At the ML-DFT (r2SCAN) level, Sc8Ge3Pt4S (R-3m) shows a perceptual lightness L* of 73.
According to ML-DFT (r2SCAN), the yttrium silver silicide Y3Ag7Si4 (C2/m) has a perceptual lightness L* of 77.
At the ML-DFT (r2SCAN) level, the Rh-Ir-Cu compound RhIr2Cu (C2/m) shows a perceptual lightness L* of 90.
According to ML-DFT (r2SCAN), the yttrium praseodymium arsenide YPr2As3 (Immm) has a perceptual lightness L* of 65.